| crystal | space group | case | method | remark | result |
|---|---|---|---|---|---|
| Na3AlH6 | Fm-3m | - | ML-DFT (r2SCAN) | - | mh* 1.15 m_0 |
| MnRh4 | I4/m | (121) surface | ML-RPBE | - | DFT-RPBE adsorption energy E_ads of H -0.47 eV |
| SnO2-ZnO-Ga2O3 glass (molar ratio 83.2:11.6:5.3) | - | - | ML-r2SCAN+rVV10 | a learned potential made the glass | ΔE_form -1.75 eV/atom |
| Ca3SiTe | Pnma | chlorine-on-tellurium substitution | ML-r2SCAN with HSE06 band edges | further charges may be stable | (+/0) donor level above the valence band 0.81 eV |